Calculated results with some random noise added

compound; space group; case; functional; remark; result
monoclinic HfO2; P21/c; Ba on Hf's site next to Sc on Hf's site; approximate DFT-HSE06; the host may rearrange around Ba_Hf–Sc_Hf(-1); transition level above valence band (-1/-3) 2.02 eV
low quartz (silicon(IV) oxide); -; B incorporated on the Si sublattice neighboring C incorporated on the O sublattice; approximate DFT-HSE06; -; transition level above valence band (-1/-2) 6 eV
wurtzite AlN; P63mc; C on N's site next to Ti on Al's site; approximate DFT-HSE06; at or just beyond a band edge in HSE06; transition level above valence band (-1/-2) 6.2 eV
HfZrO4; Pc; F on O's site next to La on Hf's site, an ordered alloy; approximate DFT-HSE06; -; transition level above valence band (+1/0) 1.12 eV